formula	theory	areal energy density of the interface [J/m2]
CrB on AlGaAs2(001)	ML-r2SCAN meta-GGA	2.31